Pd, Mg as a dilute alloying solute by ML-r2SCAN meta-GGA -> heat of solution from its element -2.21 eV
a-Hf0.6Y0.4O1.54N0.17/InP gate stack by ML-r2SCAN with hybrid band edges (remark: a learned potential made the glass; this method failed a lab check) -> electron barrier 2.45 eV
Al0.79K0.12Li0.09O1.29 glass by ML-r2SCAN+rVV10 (remark: a learned potential made the glass) -> Young's modulus 106 GPa
Rb2LaScSi2Ir2 (space group Pnma, no. 62), (210) face by ML-RPBE -> adsorption energy of CO by RPBE -1.53 eV
two-layer TeSe2 slab by ML-r2SCAN+rVV10 (remark: this method failed a lab check) -> work of separation 0.298 J/m²
largely disordered Ta3Be–a-ZrO2 interface by ML-r2SCAN meta-GGA (remark: a learned potential made the glass; this method failed a lab check) -> effective work function 3.73 eV
Re2B (space group I4/mcm, no. 140), (211) face by ML-r2SCAN meta-GGA -> surface energy 2.99 J/m²
BiIn2SbO6 (space group R3) by ML-r2SCAN meta-GGA -> estimated band gap 2.59 eV
Mg2(O3)(SO4) (space group Pmn21) by ML-r2SCAN+U (remark: without LO-TO splitting) -> top optical phonon 1270 cm⁻¹
SiHf on amorphous ZrO2 by ML-r2SCAN meta-GGA (remark: a learned potential made the glass) -> unrelaxed work of separation 2.65 J/m²
In0.4375Ga0.5625As/In0.625Ga0.375As0.5P0.5 on InP(001) by ML-HSE06 + spin-orbit coupling (remark: this method failed a lab check) -> hole barrier from the first layer into the second 0.18 eV
W2GaSi3 (space group Imm2, no. 44) by ML-r2SCAN meta-GGA -> energy of formation -0.15 eV per atom
La2CuAu2 (space group Immm, no. 71) by ML-r2SCAN meta-GGA -> energy of formation -0.64 eV per atom
CaMgO2 (space group P4/mmm, no. 123) by ML-r2SCAN meta-GGA -> mean lattice thermal conductivity with one isotope of each element at 300 K by the Boltzmann equation in r2SCAN 8.4 W/(m K)
TcCCl7 (space group P-1, no. 2) by ML-r2SCAN and r2SCAN+rVV10 -> static permittivity 4.81
BaY7Ti8S24 (space group R3, no. 146), (10-10) face by an ML model of the study of adsorption in HSE06+D4 (starting from r2SCAN's structures) -> adsorption energy of F by HSE06+D4 -2.29 eV